Provenance: each value below was estimated by a machine-learned model emulating the named method, and none was calculated or measured. Some random noise has been added.

Turning to a substitutional N atom at the buried interface of Ta5Si3-covered Ge(001) (remark: an idealized interface), the ML-estimated r2SCAN bulk-to-interface segregation energy amounts to -3.6 eV.
If ML-estimated r2SCAN is used for an extra Cr atom between lattice sites at the buried interface of Ca5Ge3-covered Si(110) (remark: an idealized interface), the resulting segregation energy per dopant atom is about -1.6 eV.
With the ML-estimated r2SCAN functional, the best-site segregation energy for an extra Sc atom between lattice sites at the junction of Hf5Ga3 and SiGe(001) (remark: an idealized interface) works out to about -2.5 eV.
When a single Pt interstitial sitting between the ScCo (relaxed from COD 1523971) film and the Si(110) surface (remark: an idealized interface) is treated with ML-estimated r2SCAN, the segregation energy (energy change on moving the dopant from inside the semiconductor to its most stable interface site) is -3.0 eV.
The table lists the ML-estimated r2SCAN interfacial segregation energy (energy at the preferred interface site, taking the semiconductor interior as zero) for Bi on the Si sublattice at the interface of NbS on Si(001) (remark: an idealized interface) as about -1.76 eV.
The ML-estimated r2SCAN prediction for the segregation energy per atom (most stable interface position minus a position inside the semiconductor) of the Y/Si(110) interface with an extra Zr atom between lattice sites (remark: an idealized interface) is about -4.0 eV.
ML-estimated r2SCAN predicts the interface segregation energy (referenced to the dopant inside the semiconductor, negative if the best interface site attracts it) for the In_Si substitutional defect at the amorphous HfO2/Si(001) interface (remark: an idealized interface; a learned potential made the glass) to be 0.3 eV.
Evaluating the interfacial segregation energy (energy at the preferred interface site, taking the semiconductor interior as zero) for a substitutional Se atom at the Si(001) face beneath a layer of Ca (fcc) (remark: an idealized interface) with ML-estimated r2SCAN gives about -4.70 eV.
If you need the segregation energy (final minus initial energy as the dopant leaves the semiconductor interior for the best interface site) for the Cu interstitial at the interface that Si(110) forms with Mg (remark: an idealized interface), ML-estimated r2SCAN gives -1.35 eV.
